# Output of a DFT surrogate (not simulated directly)

[ML-DFT-r2SCAN] Ti in Fm-3m, dilute Ni solute: heat of solution from its element = 0.00 eV
[ML-DFT-r2SCAN] Co (cobalt metal) in Im3̄m, no. 229, isolated Al solute atom: heat of solution from its element = -1.02 eV
[ML-DFT-r2SCAN] Hf (hafnium metal) in P6₃/mmc, no. 194, isolated Ag solute atom: heat of solution from its element = 0.45 eV
[ML-DFT-r2SCAN] Ag (metallic silver), isolated Ru solute atom: heat of solution from its element = 2.03 eV
[ML-DFT-r2SCAN] Ba (elemental barium) in Fm3̄m, no. 225, isolated Cr solute atom: heat of solution from its element = 1.29 eV
[ML-DFT-r2SCAN] Cu in P4132, dilute Mn solute: heat of solution from its element = 0.16 eV
[ML-DFT-r2SCAN] Pd (palladium), isolated Pt solute atom: heat of solution from its element = -0.10 eV
[ML-DFT-r2SCAN] Al (aluminium), isolated Ni solute atom: heat of solution from its element = -0.92 eV